# Estimates from a network trained on simulations for possibly hypothetical materials (not calculations)

Calculations on GaSn [P63/mmc] with ML-r2SCAN yield a resistivity ρ at 300 K of 10.4 μΩ·cm.
With ML-r2SCAN, we obtain for SmFeP [P63/mmc] a resistivity ρ at 300 K of 78 μΩ·cm.
Calculations on LaTaTiB6 [Cm] with ML-r2SCAN yield a resistivity ρ at 300 K of 15.2 μΩ·cm.
Calculations on Cr5Au3 [P63/mcm] with ML-PBEsol yield a resistivity ρ at 300 K of 68 μΩ·cm.
With ML-PBEsol, we obtain for Al2B [P-6m2] a resistivity ρ at 300 K of 5.2 μΩ·cm.
Calculations on N15Ni [Pm-3m] with ML-PBEsol yield a resistivity ρ at 300 K of 52 μΩ·cm.
Calculations on PdSi4P4 [P1] with ML-r2SCAN yield a resistivity ρ at 300 K of 63 μΩ·cm.
With ML-PBEsol, we obtain for Y2Zr5TlGe2Mo3N3 [I4/mmm] a resistivity ρ at 300 K of 44.2 μΩ·cm.